Output of a DFT surrogate for materials that may not exist (not simulated directly)

Calculations on the W(Cd) alloy at 850 K with ML-DFT-r2SCAN yield a free energy of segregation to grain boundaries of -1.42 eV.

With ML-DFT-r2SCAN, we obtain for O in Mo at 600 K a free energy of segregation to grain boundaries of -2.68 eV.

Calculations on the Ag(Na) alloy at 650 K with ML-DFT-r2SCAN yield a free energy of segregation to grain boundaries of -0.25 eV.

Calculations on the Ti(Ru) alloy at 900 K with ML-DFT-r2SCAN yield a free energy of segregation to grain boundaries of -0.53 eV.